| Compound | Space group | Theory | Mean electron effective mass [electron masses] |
|---|---|---|---|
| Dy₃PtO₇ | C222₁, orthorhombic | ML-r2SCAN meta-GGA | 3.7 |
| Ca₂La₃Nb₃O₁₄ | P1, triclinic | ML-r2SCAN meta-GGA | 2.65 |
| Rb2LaCeSe4 | P2/m | ML-r2SCAN+rVV10 | 13.2 |
| MgSeF6 | C2/m | ML-r2SCAN meta-GGA | 1.81 |
| NaIn(AsO4)Cl | C2/c | ML-r2SCAN meta-GGA | 0.40 |
| C₁₄H₁₁N₂YO₁₁ | P1̄, triclinic | ML-r2SCAN+rVV10 | 6.6 |
| ZnScVO4 | C2/m | ML-r2SCAN+U | 5.6 |
| SrSnF₄ | C2/c, monoclinic | ML-r2SCAN+U | 0.81 |
| Ba2TaF9 | P-62m | ML-r2SCAN meta-GGA | 22.5 |
| Rb2Cu2Pd2SO7 | Cmce | ML-r2SCAN+rVV10 | 6.2 |
| Hf2P4O12·6H2O | P-1 | ML-r2SCAN meta-GGA | 4.6 |
| ZnAuF3 | Pca21 | ML-r2SCAN+rVV10 | 0.61 |
| SrMgZrTiO₆ | Fm3̄m, cubic | ML-r2SCAN meta-GGA | 1.12 |
| AsPPb2S3O3 | C2/c | ML-r2SCAN+rVV10 | 0.80 |
| Cu₂ZnAl₂S₅ | Cm, monoclinic | ML-r2SCAN meta-GGA | 0.274 |
| Ca₂Mn(AlO₃)₂ | P1̄, triclinic | ML-r2SCAN+U | 0.46 |
| ZnCuSnO₄ | Imma, orthorhombic | ML-r2SCAN+U | 1.04 |
| PdSiF₆ | R3̄, rhombohedral | ML-r2SCAN meta-GGA | 26.2 |
| C₂₈H₃₆N₂ | P1̄, triclinic | ML-r2SCAN meta-GGA | 5.4 |
| Li2MgCl4 | P4122 | ML-r2SCAN+rVV10 | 0.45 |
| Tl₂Si₂O₅ | Fm3̄m, cubic | ML-r2SCAN meta-GGA | 0.76 |
| Li2VO3(OH) | P21 | ML-r2SCAN meta-GGA | 13.1 |
| C₁₂H₁₆Br₂N₄O₅ | P1̄, triclinic | ML-r2SCAN+rVV10 | 8.3 |
| MnGa₄O₈ | C2/m, monoclinic | ML-r2SCAN+U | 8.4 |
| Na4AlIn2BS8 | C2/m | ML-r2SCAN+rVV10, without spin-orbit coupling, over all directions | 0.61 |
| YNbS₄ | R3̄m, rhombohedral | ML-r2SCAN+rVV10 | 0.58 |
| C₅H₁₂GaN | P2₁/c, monoclinic | ML-r2SCAN+rVV10 | 1.61 |
| CsRbAl2InCl3F8 | P-1 | ML-r2SCAN+rVV10 | 0.71 |
| K5Hg2PrF10 | Pnma | ML-r2SCAN meta-GGA | 1.33 |
| Rb₄TlI₅ | I4, tetragonal | ML-r2SCAN+rVV10 | 0.64 |
| Be₃Al₂C₃ | P6₃mc, hexagonal | ML-r2SCAN, without spin-orbit coupling, over all directions | 0.40 |
| La₃O₄Br | Cmcm, orthorhombic | ML-r2SCAN meta-GGA | 0.64 |